Crystal	Symmetry	Theory	Hole polaron binding [meV]
SrTb2CaO5	R-3m	ML-DFT (r2SCAN)	255
ordered Mg0.5Zn0.5S	Pmc21	ML-DFT (r2SCAN)	85
Eu2Lu2O7	Cm	ML-DFT (r2SCAN)	192
Sr5BeSi4SnB2O19	P21/c	ML-DFT (r2SCAN)	491
Al2Ga4Te6S3	Aem2	ML-r2SCAN+rVV10 and r2SCAN	24
Sr2Ca2Te2C	P1	ML-DFT (r2SCAN)	54
Cu2CdGeSeS3	Pmmm	ML-DFT (r2SCAN)	15
SrBe3Se4	P-62c	ML-DFT (r2SCAN)	53